Estimated by a model fitted to DFT

[ML-estimated r2SCAN+rVV10] orthorhombic Ni2Si (100) on top of cubic Fe (110): ideal work of separation (W_sep) = 4.23 J m-2
[ML-estimated r2SCAN+rVV10] Fm-3m Fe3Al(100) on P-3m1 Ge2As2Te5(0001) (remark: this method failed a lab check: work of separation): ideal work of separation (W_sep) = 1.74 J m-2
[ML-estimated r2SCAN+rVV10] Fm-3m CaF2(110) on Cmc21 Bi2GeO5(100): ideal work of separation (W_sep) = 0.89 J m-2
[ML-estimated r2SCAN+rVV10] Ta2Si (112) (CuAl2 structure) covered by Ag (111) (remark: this method has passed no lab check, and failed one on pairs that react): separation work = 2.52 J m-2